Estimated by a model fitted to DFT

With estimated r2SCAN+rVV10, we obtain for Pd(001) on C(111) (diamond structure) (remark: this method failed its lab check) a work of separation of 2.2 J/m².
With estimated r2SCAN+rVV10, we obtain for P4/mmm CoPt(001) with a Cmmm Nb5B6(010) overlayer a work of separation of 4.5 J/m².
With estimated r2SCAN+rVV10, we obtain for P63/mmc Cd(0001) on I-42d CuInTe2(110) (remark: this method failed a lab check: work of separation) a work of separation of 0.6 J/m².
With estimated r2SCAN+rVV10, we obtain for R-3c TeO3(0001) with a P6_3/mmc MoSe2(0001) overlayer a work of separation of 0.6 J/m².
Calculations on Ce(001) deposited on MoSi2(001) with estimated r2SCAN+rVV10 (remark: this method has passed no lab check, and failed one on pairs that react) yield a work of separation of 3.4 J/m².
Calculations on P3_121 IrGe4(10-11) with a Pm-3m FeRh(110) overlayer with estimated r2SCAN+rVV10 yield a work of separation of 2.8 J/m².
With estimated r2SCAN+rVV10, we obtain for Fd-3m CoCr2O4(100) with a P4/mmm TiAlN2(001) [rock salt (100)] overlayer (remark: this method failed a lab check: work of separation) a work of separation of 3.6 J/m².
With estimated r2SCAN+rVV10, we obtain for Au(001) deposited on Pd2Si(10−11) (remark: this method has passed no lab check, and failed one on pairs that react) a work of separation of 2.5 J/m².